Machine-learning estimates, not calculations

* cubic LiZn(111) covered by hexagonal ZrB$_{2}$(11$\bar{2}$0): surrogate r²SCAN+rVV10 work of separation 2.75 J/m^2
* cubic BeSe(100) covered by cubic K(100): surrogate r²SCAN+rVV10 (remark: this method failed a lab check: work of separation) work of separation 1 J/m^2
* Pm-3m Ca3SnO(110) on P3121 GeO2(10-11): surrogate r²SCAN+rVV10 work of separation 2.57 J/m^2
* orthorhombic Sr$_{2}$Si(100) covered by cubic MgPd(100): surrogate r²SCAN+rVV10 (remark: this method failed a lab check: work of separation) work of separation 1.84 J/m^2
* hexagonal TaSi$_{2}$(0001) covered by cubic Li(111): surrogate r²SCAN+rVV10 work of separation 2.17 J/m^2
* AgMg(110) coating on Si-terminated La$_{2}$SiO$_{5}$(010): surrogate r²SCAN+rVV10 (remark: this method failed a lab check: a work of adhesion's change between two substrates) work of separation 0.83 J/m^2
* Mo(110) coating on GaN(10$\bar{1}$0): surrogate r²SCAN+rVV10 (remark: this method failed its lab check) work of separation 3.06 J/m^2
* tetragonal CaHCl(001) covered by orthorhombic Rb$_{2}$S$_{3}$(010): surrogate r²SCAN+rVV10 work of separation 0.27 J/m^2
* P6222 NbGe2(10-10) on P4/nmm LaOF(101): surrogate r²SCAN+rVV10 (remark: this method failed a lab check: work of separation) work of separation 0.83 J/m^2
* Fd-3m NdPt2(111) on Fm-3m Cu(111): surrogate r²SCAN+rVV10 work of separation 2.89 J/m^2
* orthorhombic Nb$_{3}$B$_{4}$(101) covered by hexagonal Hf$_{5}$Al$_{3}$N(10$\bar{1}$1): surrogate r²SCAN+rVV10 work of separation 4.46 J/m^2
* cubic PbF$_{2}$(110) covered by orthorhombic DyCl$_{3}$(010): surrogate r²SCAN+rVV10 work of separation 0.21 J/m^2
* cubic Cu$_{2}$O(110) covered by cubic NbFeSb(110): surrogate r²SCAN+rVV10 work of separation 2.31 J/m^2
* hexagonal Ti(0001) covered by hexagonal MoP(0001): surrogate r²SCAN+rVV10 work of separation 5.38 J/m^2
* cubic Li$_{3}$Sb(110) covered by cubic Mg$_{2}$Si(110): surrogate r²SCAN+rVV10 work of separation 1.55 J/m^2
* trigonal MgO$_{2}$H$_{2}$(0001) covered by cubic GaAs(111)B: surrogate r²SCAN+rVV10 work of separation 0.52 J/m^2
* Fd-3m HfW2(111) on Fm-3m Cu(100): surrogate r²SCAN+rVV10 work of separation 4.22 J/m^2
* I41/a SrMoO4(112) on I4/mcm Ba3SiO5(112): surrogate r²SCAN+rVV10 work of separation 0.61 J/m^2
* Ir(111) coating on Ni$_{2}$Si(101): surrogate r²SCAN+rVV10 (remark: this method has passed no lab check, and failed one on pairs that react) work of separation 4.64 J/m^2
* hexagonal NbAu$_{2}$(10$\bar{1}$0) covered by cubic LiTl(110): surrogate r²SCAN+rVV10 work of separation 2.64 J/m^2
* cubic UO$_{3}$(100) covered by cubic Pd(100): surrogate r²SCAN+rVV10 (remark: this method failed a lab check: work of separation) work of separation 1.15 J/m^2
* P63/mmc Cd(0001) on P-62m NaO(0001): surrogate r²SCAN+rVV10 (remark: this method failed a lab check: work of separation) work of separation 0.4 J/m^2
* Rh(001) coating on Na$_{2}$O(111): surrogate r²SCAN+rVV10 (remark: this method failed a lab check: a work of adhesion's change between two substrates) work of separation 0.78 J/m^2
* hexagonal Li$_{3}$As(10$\bar{1}$0) covered by cubic Al(110): surrogate r²SCAN+rVV10 (remark: this method failed a lab check: work of separation) work of separation 0.84 J/m^2
* I4/mcm Ir3Si(110) on Pm-3m MgPd(111): surrogate r²SCAN+rVV10 work of separation 3.53 J/m^2
* R-3m PtCoO2(01-12) on I41md NbAs(103): surrogate r²SCAN+rVV10 work of separation 1.7 J/m^2
* cubic InTe(100) covered by hexagonal SrPd$_{5}$(10$\bar{1}$0): surrogate r²SCAN+rVV10 work of separation 2.22 J/m^2
* tetragonal Ta$_{2}$Se(001) covered by hexagonal Hf$_{2}$S(0001): surrogate r²SCAN+rVV10 work of separation 1.97 J/m^2
* P4/mbm V3B2(201) on Pm-3m Ti3InN(110): surrogate r²SCAN+rVV10 work of separation 4.72 J/m^2
* cubic TiRe(100) covered by cubic TmTl(100): surrogate r²SCAN+rVV10 work of separation 3.69 J/m^2
* cubic MgO(100) covered by hexagonal Be(0001): surrogate r²SCAN+rVV10 (remark: this method failed a lab check: work of separation) work of separation 0.62 J/m^2
* tetragonal ZnF$_{2}$(101) covered by cubic MgO(100): surrogate r²SCAN+rVV10 work of separation 0.69 J/m^2